Calculated results with some random noise added

formula; space group; case; theory; remark; result
zinc-blende GaAs; -; nearest-neighbour configuration of the Zn-on-Ga substitution and the C_As substitutional defect; approximate HSE06; -; binding energy (positive if they attract) (C_As(-1) + Zn_Ga(-1) → C_As–Zn_Ga(-2)) -0.1 eV
CaF2; Fm-3m; sodium at a calcium site paired with oxygen on the fluorine site; approximate HSE06; the host may rearrange around Na_Ca–O_F(0); transition level below conduction band (0/-1) 6.56 eV
Al2O3; C2/m; N migration by the interstitial mechanism, θ-phase, charge -1; approximate HSE06; -; hopping barrier for long-range diffusion (along [0 1 0]) 0.79 eV
monoclinic HfO2; -; substitutional Sn on the Hf site immediately neighbouring one La atom in place of a host Hf atom; approximate HSE06; -; thermodynamic charge transition level (-1/-3) from the valence band 5.05 eV
zinc-blende ZnS; -; Cl_S substitutional defect directly beside the Cl-on-S substitution; approximate HSE06; -; equilibrium binding energy at the valence band's top -0.45 eV
monoclinic ZrO2; -; Nb on Zr's site next to interstitial F; approximate HSE06; "Nb_Zr–F_i can rearrange into a lower defect; F_i can rearrange into a lower defect"; charge-conserving binding energy for Nb_Zr(0) + F_i(-1) → Nb_Zr–F_i(-1) 0.33 eV
ZrSiO4; I41/amd; Al replacing a Si atom next to a H interstitial; approximate HSE06; -; neutral-state association energy 5.99 eV
alpha-quartz SiO2; -; N_O-N_O complex; approximate HSE06; -; binding energy (positive if they attract) (N_O(0) + N_O(+1) → N_O–N_O(+1)) 2.47 eV
zinc-blende InP; -; first-neighbour pair formed by Mg on the In sublattice and the Se-on-P substitution; approximate HSE06; -; neutral complex dissociation energy 2.27 eV
wurtzite GaN; P63mc; As on N's site; approximate HSE06; -; +1/0 level, VBM-referenced 0.41 eV
rutile SnO2; -; Mn on interstitial sites in the +3 charge state, unpaired electrons: 4; approximate r2SCAN; -; hopping barrier for long-range diffusion (along [0 0 1]) 0.32 eV
β-Ga2O3; C2/m; In_Ga-V_Ga pair; approximate HSE06; In_Ga–v_Ga can rearrange into a lower defect; energy of the -1/-2 transition below the conduction band bottom 2.27 eV
β-Si3N4; -; one P atom in place of a host Si atom directly beside P at a site normally held by Si; approximate HSE06; -; energy released by the reaction P_Si(-1) + P_Si(+1) → P_Si–P_Si(0) 1.55 eV
SnO; P4/nmm; +1 state of Sb_int, tetragonal; approximate HSE06; -; migration enthalpy (within the (0 0 1) plane) 0.24 eV
HfZrO4; Pc; -1 state of the As interstitial, ordered ferroelectric; approximate r2SCAN; -; rate-limiting migration barrier (along [0 0 1]) 0.76 eV
bixbyite Sc2O3; -; V_Sc defect adjacent to one H atom in an interstitial position; approximate HSE06; -; position of the -2/-4 level above the VBM 5.25 eV
hexagonal La2O3; -; one Ge atom in place of a host La atom immediately neighbouring the La vacancy; approximate HSE06; "some electrons of Ge_La–v_La(-6) may be the host's own; Ge_La–v_La(-6) may not be converged; Ge_La–v_La can rearrange into a lower defect; the host may rearrange around Ge_La–v_La(-6)"; energy lowering upon pairing, Ge_La(-3) + v_La(-3) → Ge_La–v_La(-6) -0.4 eV
hafnon, HfSiO4; -; complex of Si on the Hf sublattice and Al at a site normally held by Si at nearest-neighbour separation; approximate HSE06; Al_Si–Si_Hf can rearrange into a lower defect; neutral binding energy 1.07 eV
ZnSe; F-43m; W_i in the +3 charge state, zinc-blende, unpaired electrons: 3; approximate r2SCAN; -; diffusion barrier (in all three dimensions) 1.25 eV
rock-salt TiN; -; Cr(Ti) diffusing via V(Ti); approximate r2SCAN; The lowest form has the vacancy as far from the guest as the definition allows, so they may repel, and be kept together only by the definition; migration energy (in all three dimensions) 4.06 eV
C-type Y2O3; -; N_O substitutional defect with a single Y vacancy as its nearest neighbour; approximate HSE06; -; +2/+1 level relative to the VBM 2.08 eV
sinoite (Si2N2O); -; F substituting for O adjacent to the N-on-O substitution; approximate HSE06; the host may rearrange around F_O(0); binding energy for all-neutral constituents 3.34 eV
wurtzite AlN; -; vacant Al site and a single Be atom replacing Al side by side; approximate HSE06; "Be_Al–v_Al(+2) can rearrange into a lower defect; the host may rearrange around Be_Al–v_Al(+2); Be_Al–v_Al(+1) can rearrange into a lower defect; the host may rearrange around Be_Al–v_Al(+1); Be_Al–v_Al can rearrange into a lower defect"; +2/+1 level, VBM-referenced 0.67 eV
C; Fd-3m; interstitial Br atom with charge +1, diamond-cubic; approximate r2SCAN; -; diffusion barrier (in all three dimensions) 5.71 eV
bulk 2H-MoS2; -; C substituting for S next to C replacing a S atom; approximate HSE06; -; pair binding energy at total charge 0 0.64 eV
zinc-blende GaSb; F-43m; single Zn atom replacing Ga directly beside the V_Ga defect; approximate HSE06; -; location of ε(-3/-4) above the valence band edge 0.89 eV
4H-SiC; P63mc; V_Si defect immediately neighbouring Al substituting for Si; approximate HSE06; "Al_Si–v_Si(0) can rearrange into a lower defect; Al_Si–v_Si can rearrange into a lower defect; v_Si can rearrange into a lower defect"; charge-neutral pair binding energy 0.27 eV
zinc-blende GaP; -; O atom occupying a P site paired with Si replacing a Ga atom; approximate HSE06; O_P–Si_Ga(-2) has rearranged away from the named sites; 0/-2 transition level relative to the CBM (downward) 0.11 eV
quartz-type GeO2; -; Si_i, q = 0; approximate r2SCAN; "r2SCAN's barrier changed by +0.45 eV from the smaller supercell to the larger, so it may not be converged in the cell's size; In r2SCAN a form with the displaced host atom further from the guest, or the host further rearranged, lies up to 0.1 eV below the lowest compact form; At the highest saddle the closed shell isn't the lowest electronic state"; migration barrier (in all three dimensions) 3.41 eV
Y3Al5O12; Ia-3d; Au interstitial in the +1 charge state, garnet; approximate HSE06; -; diffusion barrier (in all three dimensions) 0.47 eV
BN; F-43m; migration of interstitial Mo, zinc-blende, charge +2; approximate HSE06; -; rate-limiting migration barrier (in all three dimensions) 1.68 eV
zinc-blende AlAs; -; substitutional Be on the Al site immediately neighbouring Te at a site normally held by As; approximate HSE06; -; energy lowering upon pairing, Be_Al(-1) + Te_As(+1) → Be_Al–Te_As(0) 0.33 eV